Predictions of a model fitted to DFT (not calculations).

| compound | symmetry | functional | remark | result |
|---|---|---|---|---|
| CsOsWO6 | Imma, no. 74 | ML-r²SCAN | without LO-TO splitting | maximum zone-center phonon frequency (no LO-TO splitting) 903 cm⁻¹ |
| film of crystalline TiV on amorphous Al2O3 | - | ML-r²SCAN | a learned potential made the glass; this method failed a lab check | Φm,eff 3.67 eV |